# Approximate values from a learned model

According to ML-HSE06, Cs4SrI6 (#167) has a predicted energy gap of 4.9 eV.
According to ML-r2SCAN, Pd and Cu on each other's sites in In3CuPd5Rh12S25 (#2) (charge: 0) has a formation energy of a close antisite pair of 0.5 eV.